ScDyCaSe₄ [#10] by ML-DFT-r2SCAN → shear modulus 32 GPa
Be₈Cd₇ZnO₁₆ [#82] by ML-r2SCANh → energy of formation -2.1 eV per atom
CaHfNi2Sb2 [I-42d], neutral Ca vacancy, Ca-rich by ML-DFT-r2SCAN → defect formation energy 2.7 eV
ordered K₀.₅Li₀.₅O [#14] by ML-DFT-r2SCAN → predicted band gap 3.3 eV
SnCr₂Rb₂Se₆ [#12] by ML-r2SCAN+rVV10 → predicted band gap 1.3 eV
Ni₄Zn₄As₃P [#62] by ML-r2SCAN+rVV10 → predicted band gap 0.0 eV
amorphous aluminum silicon lanthanum oxide (Al₀.₄₄Si₀.₃₆La₀.₂O₁.₆₈) by ML-DFT-r2SCAN (remark: a learned potential made the glass) → formation energy -3.2 eV/atom
junction between Mg₀.₆₂₅Hg₀.₃₇₅Te and CdTe on a (001) Cd₀.₃₁₂₅Mg₀.₆₈₇₅S₀.₁₈₇₅Te₀.₈₁₂₅ substrate by ML-HSE06+SOC (remark: this method failed a lab check) → electron barrier from the first layer into the second 0.0 eV
Co₂V₃AlO₁₂ [#76] by ML-DFT-HSE06 → predicted band gap 3.1 eV
V₂CrLiS₄ [#156] by ML-r2SCAN+rVV10 → bulk modulus 74 GPa
Ac₂Si₂O₇ [#2], missing oxygen atom by ML-DFT-HSE06 (remark: further charges may be stable) → transition level above valence band (+1/0) 3.3 eV
Hf₃TiGa₈SiNi₃ [#8] by ML-DFT-r2SCAN → energy of formation -0.5 eV per atom